Estimates, from a fitted model

For each compound: ML-estimated enthalpy of formation [eV/atom]; ML-estimated volume per atom [Å³]; ML-estimated bulk modulus B [GPa]; ML-estimated thermal conductivity κ [W/m·K]; ML-estimated highest zone-centre phonon frequency [cm⁻¹]
MgZn | -0.12, 17.87, 52, 68, 262
K5Fe3P2F24 | -2.90, 14.76, 28, 1.58, 806
HoCuNi2 | -0.36, 14.86, 120, 32.6, 251
CdCS2 | -0.18, 20.4, 30, 2.38, 1064
SmSi0.75Ge0.25 | -0.88, 23.4, 80, 10.3, 342
SrH4Br2O2 | -1.55, 15.21, 26, 1.21, 2601
Ni0.96In0.04O | -1.27, 9.26, 190, 17.5, 482
MgBr3 (space group R-3) | -1.43, 27.6, 18, 1.22, 282
K2BeReI8 | -0.76, 38.5, 12, 0.476, 406
AlCrO3 | -2.91, 9.02, 240, 8.2, 752
Si4Ni15 (space group I-43d) | -0.40, 10.79, 210, 18.4, 372
Fe0.31Bi1.69O3 | -1.30, 15.42, 69, 1.40, 631
LiTlSe2 | -0.66, 26.1, 32, 1.42, 346
Ir6S11 | -0.48, 16.40, 150, 19.6, 460
Sr2AlH7 | -0.45, 11.60, 43, 3.48, 1631
cubic La3As (space group Pm-3m) | -0.84, 30.7, 45, 7.6, 142
TlBr3 (thallium tribromide) | -0.58, 33.8, 13, 0.433, 220
tetragonal Ca2HgMoO6 (space group I4/m) | -2.34, 13.33, 110, 1.67, 812
RbAs3 | -0.28, 32.9, 13, 1.17, 320
orthorhombic In2Ge (space group Pnnm) | -0.01, 24.9, 48, 27.9, 161
Co0.97Mn0.03As2.92 | -0.25, 17.24, 130, 10.8, 334
Ga2Ge | -0.02, 19.81, 63, 36.3, 229
Fe0.3Pr1.7O3 | -3.40, 14.56, 140, 2.38, 607
Eu5Dy3 | -0.06, 42.3, 15, 2.66, 111
MnRuF6 | -2.29, 13.66, 17, 2.49, 596
Rh3Pb7 | -0.14, 22.5, 80, 10.7, 172
Sc5Pt3 | -1.07, 19.43, 120, 8.3, 264
YRu2 | -0.26, 17.71, 170, 13.8, 269
P2Sr2S7 | -1.22, 24.2, 32, 1.20, 600
TiCu3Te4 | -0.41, 25.2, 36, 2.96, 270
CSn | 0.49, 15.80, 140, 161, 644
YN2 | -1.10, 12.13, 160, 13.8, 1256